A (112) slab of AgAlCd$_{2}$Se$_{4}$ (I$\bar{4}$2m) (from the bulk band edges) was studied in ML-r2SCAN+rVV10, where its ionization potential equals 6.04 eV.
Within ML-r2SCAN+rVV10, the (001) surface of Sc2SnSe4 (Pnma) (from the bulk band edges) is found to have an ionization potential of 5.33 eV.
The (0001) surface of Cu3AlO6 (P-3m1) (from the bulk band edges) was studied in ML-r2SCAN meta-GGA, where its ionization potential equals 7.57 eV.
Within ML-r2SCAN meta-GGA, a (11$\bar{2}$2) slab of Be$_{3}$O$_{4}$Pb (P$\bar{6}$2c) (from the bulk band edges) is found to have an ionization potential of 5.90 eV.
Within ML-HSE06 hybrid DFT, a (100) slab of GaGePSr$_{2}$ (P2$_{1}$/m) (from the bulk band edges) is found to have an ionization potential of 3.00 eV.
Within ML-HSE06 hybrid DFT, a (112) slab of MoNaO$_{6}$V (Cm) (from the bulk band edges) is found to have an ionization potential of 9.03 eV.
Within ML-r2SCAN meta-GGA, a (121) slab of Ba$_{2}$CeMnO$_{5}$ (Imma) (from the bulk band edges) is found to have an ionization potential of 3.20 eV.
Within ML-HSE06 hybrid DFT, a (011) slab of BaCaMg$_{2}$O$_{12}$Sr$_{2}$ (C222) (from the bulk band edges) is found to have an ionization potential of 5.49 eV.
The (10-10) surface of RaO (P63/mmc) (from the bulk band edges) was studied in ML-r2SCAN meta-GGA, where its ionization potential equals 2.73 eV.
The (112) surface of Mg3HgS4 (P-4m2) (from the bulk band edges) was studied in ML-HSE06 hybrid DFT, where its ionization potential equals 6.72 eV.
Within ML-HSE06 hybrid DFT, a (110) slab of P$_{2}$S$_{7}$TlY (P2$_{1}$/c) (from the bulk band edges) is found to have an ionization potential of 6.82 eV.
Within ML-r2SCAN meta-GGA, the (01-15) surface of Cr2InW2AuO12 (R3m) (from the bulk band edges) is found to have an ionization potential of 6.50 eV.
A (211) slab of BaSe (Fm$\bar{3}$m) (from the bulk band edges) was studied in ML-r2SCAN+rVV10, where its ionization potential equals 4.61 eV.
Within ML-r2SCAN meta-GGA, a (10$\bar{2}$) slab of stoiberite (Cu$_{5}$O$_{10}$V$_{2}$) (from the bulk band edges) is found to have an ionization potential of 6.34 eV.
tetragonal TmCrSnO₆(100) (P4₂nm, tetragonal) (from the bulk band edges) was studied in ML-HSE06 hybrid DFT (remark: 4f levels left out), where its ionization potential equals 7.92 eV.
Within ML-HSE06 hybrid DFT, the (310) surface of Rb5Gd2Sc3O10 (Cmcm) (from the bulk band edges) is found to have an ionization potential of 4.46 eV.
Within ML-HSE06 hybrid DFT, a (20$\bar{1}$) slab of AlBGaN$_{3}$ (C2) (from the bulk band edges) is found to have an ionization potential of 6.83 eV.
A (101) slab of Ge$_{3}$LiN$_{5}$Zn (P2$_{1}$) (from the bulk band edges) was studied in ML-HSE06 hybrid DFT, where its ionization potential equals 6.57 eV.
The (010) surface of SiTi2O6 (Cm) (from the bulk band edges) was studied in ML-r2SCAN meta-GGA, where its ionization potential equals 7.94 eV.
Within ML-r2SCAN meta-GGA, a (111) slab of GaInP$_{2}$ (F$\bar{4}$3m) (from the bulk band edges) is found to have an ionization potential of 4.99 eV.
A (001) slab of Bi$_{2}$EuIO$_{4}$ (P4/mmm) (from the bulk band edges) was studied in ML-r2SCAN meta-GGA, where its ionization potential equals 6.69 eV.
Within ML-HSE06 hybrid DFT, a (001) slab of O$_{4}$Rb$_{2}$Se (Pnma) (from the bulk band edges) is found to have an ionization potential of 6.82 eV.
A (10$\bar{1}$0) slab of O (P3$_{1}$21) (from the bulk band edges) was studied in ML-HSE06 hybrid DFT, where its ionization potential equals 7.84 eV.
Within ML-r2SCAN meta-GGA, a (101) slab of C$_{20}$H$_{12}$ClO$_{2}$PS (P$\bar{1}$) (from the bulk band edges) is found to have an ionization potential of 5.80 eV.